All values below are estimates from a machine-learned model of what the named method would give, not calculations or measurements. Some random noise has been added.

Note on interstitial Al next to interstitial Fe in tetragonal SrTiO3 (I4/mcm): binding energy (positive if they attract) (between neutral defects) with surrogate DFT-HSE06 is 1.4 eV.
What does surrogate DFT-HSE06 give for the binding energy for neutral pair from neutral constituents (isolated defects minus complex) of a Li interstitial defect paired with a Na dopant on a Hf site in HfO2 (hafnium oxide) (No. 29)? 5.4 eV.
Here the binding energy of the complex (positive means attraction) for neutral pair from neutral constituents for a pair made of Pt incorporated on the Al sublattice and the O vacancy (Pt_Al–V_O) in theta-aluminum(III) oxide is given by surrogate DFT-HSE06 as 1.8 eV.
For an interstitial Cl atom next to an interstitial Ru atom in ZnO, we find the surrogate DFT-HSE06 binding energy (isolated defects minus complex) for neutral pair from neutral constituents to be 3.31 eV.
We report the surrogate DFT-HSE06 binding energy (positive if they attract) (between neutral defects) for interstitial Co next to interstitial Nb in zinc-blende ZnSe (F-43m) as 2.1 eV.
Surrogate DFT-HSE06 predicts the E<sub>bind</sub> (> 0 is attractive) for neutral pair from neutral constituents for the niobium-iron pair (Nb<sub>i</sub>–Fe<sub>C</sub>) in carbon (Fd-3m, no. 227) to be 6.3 eV.
For a tantalum-for-silicon substitution complexed with a gold-for-silicon substitution in β-silicon nitride (No. 176), the surrogate DFT-HSE06 Eb (neutral pair from neutral constituents, positive means attraction) is 4.5 eV.
In surrogate DFT-HSE06, the pairing energy (positive = bound) for neutral defects associated with interstitial Nb next to interstitial Sc in wurtzite AlN (P63mc) is 1.4 eV.
For a complex of niobium in an interstitial position and vanadium in an interstitial position in GaSb, we find the surrogate DFT-HSE06 E<sub>b</sub> (isolated defects minus complex) for neutral defects to be 1.3 eV.
The binding energy (positive if they attract) (between neutral defects) for Au on Sr's site next to interstitial Ni in tetragonal SrTiO3 (I4/mcm), according to surrogate DFT-HSE06, is about 4.2 eV.
Result for Li(i)–C(O) in anatase TiO2, surrogate DFT-HSE06 level, pair binding energy for neutral pair from neutral constituents (> 0 is attractive): about 1.8 eV.
For reference, the surrogate DFT-HSE06 binding energy (positive if they attract) (between neutral defects) for Li_Ti-Al_i in anatase TiO2 is 5.69 eV.
